Estimates for ideal, clean interfaces

1. hexagonal lanthanum (0001)/barium zinc oxysulfide (010) interface: ML-r2SCAN+rVV10 (remark: this method failed a lab check: work of separation) work of separation per unit area 0.92 J/m²
2. trinickel diselenide (11-20)/hafnium (10-11) interface: ML-r2SCAN+rVV10 work of separation per unit area 4.39 J/m²
3. palladium monosilicide (101)/thallium bismuth sulfide (0001) interface: ML-r2SCAN+rVV10 (remark: this method failed a lab check: work of separation) work of separation per unit area 0.62 J/m²
4. K(110) on ZrN(110) (rock salt structure): ML-r2SCAN+rVV10 (remark: this method has passed no lab check, and failed one on pairs that react) interface separation energy 0.96 J/m²
5. P63/mmc Cr2AlC(0001) on Fd-3m YPt2(111): ML-r2SCAN+rVV10 work of separation per unit area 4.52 J/m²
6. Pbam Pb3O4(100) on F-43m CdSe(110): ML-r2SCAN+rVV10 work of separation per unit area 0.37 J/m²
7. F-43m CdSe(110) on I-42d CuAlTe2(110): ML-r2SCAN+rVV10 work of separation per unit area 1.02 J/m²
8. TiAlN2 (001) [rock salt (100)]/platinum (110) interface: ML-r2SCAN+rVV10 work of separation per unit area 4.03 J/m²
9. dimolybdenum nitride (101)/Pd7Se4 (010) interface: ML-r2SCAN+rVV10 work of separation per unit area 3.98 J/m²
10. trinickel silicide (111)/aluminum antimonide (111)A interface: ML-r2SCAN+rVV10 (remark: this method failed a lab check: work of separation) work of separation per unit area 2.07 J/m²
11. silica (100) (P4_12_12)/potassium hexachlorostannate (110) interface: ML-r2SCAN+rVV10 work of separation per unit area 1.17 J/m²
12. Cmce Ga(001) on Pm-3n Nb3Te(100): ML-r2SCAN+rVV10 work of separation per unit area 3.01 J/m²
13. bismuth (01-12)/hafnium diboride (10-11) interface: ML-r2SCAN+rVV10 work of separation per unit area 1.76 J/m²
14. P4/mmm BaNb7O9(001) on Fm-3m HgF2(100): ML-r2SCAN+rVV10 (remark: this method failed a lab check: work of separation) work of separation per unit area 2.02 J/m²
15. t-ZrO2 (100)/SrZnF4 (001) interface: ML-r2SCAN+rVV10 work of separation per unit area 1.4 J/m²
16. interface between iron (110) and anti-CdI2-type tantalum hemicarbide (01−12): ML-r2SCAN+rVV10 (remark: this method has passed no lab check, and failed one on pairs that react) interface separation energy 4.23 J/m²
17. Fd-3m LaRh2(100) on I-42d CdSnAs2(100): ML-r2SCAN+rVV10 (remark: this method failed a lab check: work of separation) work of separation per unit area 2.29 J/m²
18. platinum silicide (011)/barium nickelate (10-10) interface: ML-r2SCAN+rVV10 (remark: this method failed a lab check: work of separation) work of separation per unit area 2.19 J/m²
19. iridium oxide (101)/sodium fluoride (100) interface: ML-r2SCAN+rVV10 (remark: this method failed a lab check: work of separation) work of separation per unit area 0.49 J/m²
20. Pd5B2 (100)/tantalum dioxide (101) interface: ML-r2SCAN+rVV10 work of separation per unit area 2.66 J/m²
21. Pd(111) on ZnF2(100) (rutile structure): ML-r2SCAN+rVV10 (remark: this method has passed no lab check, and failed one on pairs that react) interface separation energy 0.57 J/m²
22. molybdenum disilicide (110)/gallium (001) interface: ML-r2SCAN+rVV10 work of separation per unit area 2.25 J/m²
23. P4/mmm TiAl(110) on Fm-3m ZrN(100): ML-r2SCAN+rVV10 work of separation per unit area 2.01 J/m²
24. cubic tantalum nitride (100)/lanthanum gallate (100) interface: ML-r2SCAN+rVV10 (remark: this method failed a lab check: work of separation) work of separation per unit area 2.03 J/m²